These calculated values have been blurred a little, so none is exact

approximate hybrid DFT (HSE06) predicts that S migration by the interstitial mechanism in MgO (space group Fm-3m) (rock-salt, charge 0) has a three-dimensional migration energy of 1.34 eV.
approximate DFT (r2SCAN) predicts that Mn interstitial migration in yttrium sesquioxide (space group Ia-3) (bixbyite, q=+3, unpaired electrons: 4) (remark: r2SCAN's barrier changed by -0.33 eV from the smaller supercell to the larger, so it may not be converged in the cell's size) has a three-dimensional migration energy of 1.21 eV.